Q: What does ML-r2SCAN+rVV10 give for a Pd(001)/CaO(110) stack (remark: this method failed a lab check)?
A: The interface separation energy is 1.78 J/m².

Q: What does ML-r2SCAN+rVV10 give for AgMg(110) on MgSiN2(100) (β-NaFeO2 structure) (remark: this method failed a lab check)?
A: The interface separation energy is 1.69 J/m².

Q: What does ML-r2SCAN+rVV10 give for an In(101)/V-terminated V₃Si(111) stack (remark: this method failed a lab check)?
A: The interface separation energy is 2.57 J/m².

Q: What does ML-r2SCAN+rVV10 give for a Cu(111)/Mg-terminated KMgF₃(001) stack (remark: this method failed a lab check)?
A: The interface separation energy is 0.49 J/m².

Q: What does ML-r2SCAN+rVV10 give for an Os(0001)/MoSi₂(101) stack (remark: this method failed a lab check)?
A: The interface separation energy is 4.65 J/m².

Task: estimate the ML-r2SCAN+rVV10 result for a Co(0001)/IrSi(010) stack (remark: this method failed a lab check).
Answer: interface separation energy 4.10 J/m²

Task: estimate the ML-r2SCAN+rVV10 result for an Al₃Sc(111)/W₂C(111) stack (remark: this method failed a lab check).
Answer: interface separation energy 3.12 J/m²

Task: estimate the ML-r2SCAN+rVV10 result for an Os(0001)/HfSi(111) stack (remark: this method failed a lab check).
Answer: interface separation energy 4.46 J/m²